Cs3NbTe4 in Pnma, (010) surface
functional: ML-r2SCAN+rVV10
ionization energy: 4.0 eV

ordered Zr0.25Ti0.75O2 (111) in No. 65
functional: ML-DFT (r2SCAN)
ionization energy: 7.3 eV

Al1 Ca1 Hf1 La1 O6 (1-10) in No. 2
functional: ML-DFT (r2SCAN)
ionization energy: 6.0 eV

K2O (potassium oxide) in No. 164, (0001) face
functional: ML-r2SCAN+rVV10
ionization energy: 1.6 eV

CuNb2O6 (copper niobate) in No. 2, (011) face
functional: ML-r2SCAN+U+rVV10
ionization energy: 7.9 eV

S1 Se1 Si1 (100) in No. 12
functional: ML-r2SCAN+rVV10
ionization energy: 6.1 eV

ErCuO2 in P63/mmc, (0001) surface
functional: ML-DFT (r2SCAN)
remark: 4f levels left out
ionization energy: 4.6 eV

Al5 Bi3 O12 (100) in No. 230
functional: ML-DFT (r2SCAN)
ionization energy: 5.7 eV

Lu1 S2 Tl1 (0001) in No. 166
functional: ML-r2SCAN+rVV10
ionization energy: 4.4 eV

KCl (potassium chloride) in No. 186, (11-20) face
functional: ML-r2SCAN+rVV10
ionization energy: 6.4 eV

Ag1 Al1 O4 Pt1 (101) in No. 74
functional: ML-DFT (r2SCAN)
ionization energy: 5.0 eV

Mo4 Se14 Zr3 (11-22) in No. 149
functional: ML-r2SCAN+rVV10
ionization energy: 5.2 eV